compound & space group & case & theory & remark & result \\
\hline
CuInS2 & I-42d & Sc on Cu's site & ML-HSE06 & further charges may be stable & transition level above valence band (+1/0) 1.1 eV \\
Mn$_3$P & I-4, No. 82 & - & ML-r²SCAN & - & plasma frequency 1.2 eV \\